Values estimated by a neural network for materials that may not exist (not simulated directly).

| formula | space group | functional | valence spin splitting coefficient α [eV Å] |
|---|---|---|---|
| potassium thallium chloride (KTl2Cl3) | I4/mmm | ML-r²SCAN + spin-orbit coupling | 0.0000 |
| C6H5ClN2O2 | P-1 | ML-r²SCAN + spin-orbit coupling | 0.0000 |